Estimates, from a fitted model

For each compound: ML-estimated mean atomic volume [Å³]; ML-estimated linear thermal expansion coefficient [10⁻⁶/K]; ML-estimated Vickers hardness [GPa]
Ce$_{26}$Co$_8$Sb$_9$: 27, 11.8, 2.87
Sc3Mn3Ge5F7: 15.7, 13.4, 4.95
Na$_3$Sn$_2$Ag: 27, 31.4, 1.41
Na$_4$MgC$_6$N$_6$O$_6$: 12.9, 23.6, 1.63
Na$_3$Hg$_3$SeClI$_6$: 35, 33.9, 0.490
H$_6$SeI$_2$N$_6$: 14.7, 32.2, 0.67
K$_4$WC$_6$PO$_5$ (space group P$\bar{1}$): 17.6, 26.0, 2.99
NaSbH$_6$I$_4$O$_2$F$_4$ (space group P2$_1$2$_1$2$_1$): 19.1, 29.9, 0.97